crystal  symmetry  theory  universal anisotropy factor AU
NiPt2Se3Zn3  P-62m  ML-r2SCAN meta-GGA  0.59
BeInHClO2F  P-1  ML-r2SCAN meta-GGA  1.95
ErCu2Ga  Fm-3m  ML-r2SCAN meta-GGA  0.47
Au11GeSr  C2/m  ML-r2SCAN meta-GGA  1.43
Pd5Pt10Ti3  R-3m  ML-r2SCAN meta-GGA  0.42
Ag2BaP2  I4/mmm  ML-r2SCAN meta-GGA  0.42
Hf2Ni3Pt  P4mm  ML-r2SCAN meta-GGA  3.4
C8H24Br3N4O4Ca  C2  ML-r²SCAN+rVV10  1.30
C6Er3MoNb2  I4122  ML-r2SCAN meta-GGA  0.049
AlV7  R-3m  ML-r2SCAN meta-GGA  0.232
Ba6ZnBi2AsN2  Pmmm  ML-r²SCAN+rVV10  0.54
Hg2Na4Se16Si5Sn3  P21  ML-r²SCAN+rVV10  0.70
Nd2O5Tc  P4/n  ML-r2SCAN meta-GGA  0.213
Ni4Si4Y3  Immm  ML-r2SCAN meta-GGA  0.158
AcO3V  Cmc21  ML-r²SCAN+U  0.30
RuS4Ta  Pmn21  ML-r²SCAN+rVV10  8.3
Au15Mn3V4Zn8  Pc  ML-r2SCAN meta-GGA  1.86
CuNb6Ni  Pm-3  ML-r2SCAN meta-GGA  0.60
La2O2Pb4Sn3  I4/mmm  ML-r2SCAN meta-GGA  1.73
K3O8V2Yb  P-3m1  ML-r2SCAN meta-GGA  0.88
W5B2  Cmmm  ML-r2SCAN meta-GGA  0.159
Ba2OCl2  P42/nmc  ML-r2SCAN meta-GGA  0.84
Ag6In  C2/m  ML-r2SCAN meta-GGA  2.30
AgCuZr2  P4mm  ML-r2SCAN meta-GGA  0.85